ML estimates (not calculations).

We ran ML-r2SCAN+rVV10 on neutral V(Se) in BiY₄Se₂ (Cmcm, orthorhombic) (Se-rich conditions) and found that its defect formation energy is 4.69 eV.
When neutral V(N) in ZnHf₂N (Cmcm, orthorhombic) (N-rich conditions) is calculated with ML-r2SCAN, the defect formation energy is 4.17 eV.
When neutral V(Sc) in Ni₂Sc₂Si (C2/c, monoclinic) (Sc-rich conditions) is calculated with ML-r2SCAN, the defect formation energy is 2.89 eV.
When neutral V(O) in YRa₅O₆ (C2/m, monoclinic) (O-rich conditions) is calculated with ML-r2SCAN, the defect formation energy is 6.32 eV.
When neutral V(Ru) in AuRuTe₆ (C2/m, monoclinic) (Ru-rich conditions) is calculated with ML-r2SCAN+rVV10, the defect formation energy is 1.51 eV.
We ran ML-r2SCAN on a neutral S vacancy in AuHg2AlS4 (I-4) (S-rich) and found that its defect formation energy is 1.58 eV.
When neutral V(Ge) in Hf₄Ge₃Si (P2₁/m, monoclinic) (Ge-rich conditions) is calculated with ML-r2SCAN, the defect formation energy is 2.09 eV.
We ran ML-r2SCAN on neutral V(Na) in BeNaB₃O₆ (Pna2₁, orthorhombic) (Na-rich conditions) and found that its defect formation energy is 5.79 eV.